Crystal	Space group	System	Method	Remark	Result
Pa₂V₅In₂Ni₂S₁₂	Cmcm, #63	-	ML-r²SCAN	-	predicted E_gap 0.0 eV
GaScCr₂B₈	P2/m, #10	-	ML-r²SCAN	-	intraband plasma frequency 1.6 eV
crystalline Hf3InN4 on amorphous HfO2	-	-	ML-r²SCAN	a learned potential made the glass	unrelaxed W_sep 1.8 J/m2
PbCd2S3	P-3m1	N on S's site	ML-r2SCAN with HSE06 band edges	further charges may be stable	transition level ε(0/+1) measured from the VBM 0.1 eV
Sn (101)/ML PtTe₂	-	-	ML-r2SCAN+rVV10	-	unrelaxed work of adhesion 0.5 J/m2
amorphous Ge₄₇Sb₁₃Te₄₀ (at.%)	-	-	ML-r2SCAN+rVV10	a learned potential made the glass	E 33 GPa
TiPoO₄	I4₁/a, #88	-	ML-HSE06	-	predicted E_gap 3.6 eV
Al₅In₂Ga₃Sb₄P₆	Pmm2, #25	temperature: 300	ML-r2SCAN+rVV10	-	isotropic average of the lattice thermal conductivity tensor at 300 K without isotopic disorder (phonon Boltzmann equation, r2SCAN meta-GGA) 16 W m⁻¹ K⁻¹
CuInAlTe₄	P3̄m1, #164	-	ML-r2SCAN+rVV10	-	formation enthalpy -0.3 eV/atom
Zr₃InN	Cmcm, #63	-	ML-GGA-PBEsol	-	predicted E_gap 0.0 eV
Ag₂InGaTe₄	I4̄, #82	Mg(Ga) defect	ML-r2SCAN with HSE06 band edges	further charges may be stable	transition level ε(-1/0) measured from the VBM 0.0 eV
Pb₀.₅Sr₀.₅HfO₃/PbHfO₃ heterostructure (substrate: BaHf₀.₇₅Ge₀.₂₅O₃(001))	-	-	an ML model of a dielectric-dependent hybrid + SOC	this method failed a lab check	CBM of PbHfO₃ relative to Sr₀.₅Pb₀.₅HfO₃ -0.8 eV
AlSb/Ga₀.₂₅In₀.₇₅P heterostructure (substrate: GaSb(110))	-	-	ML-HSE06 + SOC	this method failed a lab check	CBM of In₀.₇₅Ga₀.₂₅P relative to AlSb -1.2 eV
CaHfO₃/Bi₀.₅Y₀.₅GaO₃ heterostructure (substrate: GdScO₃(001))	-	-	an ML model of a dielectric-dependent hybrid + SOC	this method failed a lab check	CBM of Y₀.₅Bi₀.₅GaO₃ relative to CaHfO₃ -1.2 eV
Co(0001) on Ta2C(01−12) (anti-CdI2 structure)	-	-	ML-r2SCAN+rVV10	this method failed a lab check	ideal work of separation (W_sep) 3.9 J/m2
(Lu,Gd)O_x-inserted amorphous SiO₂/HfO₂ at a cation dose of 10.9×10¹⁴ cm⁻² (50% Lu, 50% Gd)	-	-	ML-r²SCAN	a learned potential made the glass; this method failed a lab check; the HfO2 is largely crystalline	ΔV_th -0.34 V
Sr₈P₅H	I4̄, #82	-	ML-r2SCAN+rVV10	-	predicted E_gap 1.8 eV
MgCu₂La₄	R3̄m, #166	-	ML-r²SCAN	-	intraband plasma frequency 2.9 eV
amorphous Ge₁₈Si₁₁As₃₅Te₃₆ (at.%)	-	-	an ML model of a learned potential	-	dens. 4.8 g cm⁻³
TiN (110)–Rh (111) interface	-	-	ML-r2SCAN+rVV10	this method failed a lab check	ideal work of separation (W_sep) 4.0 J/m2
AlSb/InP₀.₆₂₅As₀.₃₇₅ heterostructure (substrate: In₀.₇Al₀.₃As(001))	-	-	ML-HSE06 + SOC	this method failed a lab check	CBM of InAs₀.₃₇₅P₀.₆₂₅ relative to AlSb -0.9 eV
Ca₃Al₄O₉	P1̄, #2	-	ML-r²SCAN	-	bulk modulus K 99 GPa
Fe(110) on Ti2N(101) (anti-rutile structure)	-	-	ML-r2SCAN+rVV10	this method failed a lab check	ideal work of separation (W_sep) 3.4 J/m2
K₂ZrSe₃	C2/m, #12	single K ↔ Zr site swap, charge: 0	ML-r²SCAN	-	ΔE for site exchange of a nearby atom pair 1.9 eV
Sr₆Y₂O₉	P3̄m1, #164	-	ML-HSE06	-	predicted E_gap 4.8 eV
Si₂H₄O₂SeTi	Pc, #7	-	ML-HSE06	-	predicted E_gap 2.0 eV
VPd2 on β-Ga2O3(-201)	-	-	ML-r2SCAN with HSE06 band edges	this method failed a lab check	E_c − E_F at the interface 0.1 eV
MgPoF₆	R3̄, #148	-	ML-r²SCAN	-	ε_elec from r2SCAN 2.4
amorphous Zr44Hf30Y19Ti7 oxide	-	-	ML-r2SCAN with HSE06's shift	a learned potential made the glass; this method failed a lab check	predicted Tauc optical gap 4.7 eV
Al	P63/mmc	dilute V solute	ML-r²SCAN	-	heat of solution with respect to the pure elemental solute -0.6 eV
K₂RbAg₃P₂	R3̄m, #166	-	ML-r2SCAN+rVV10	-	formation enthalpy -0.4 eV/atom
Cu₂Ni₂PtSe₂O₈	I4₁/amd, #141	-	ML-r²SCAN	-	mean linear CTE at 300 K 8 ppm/°C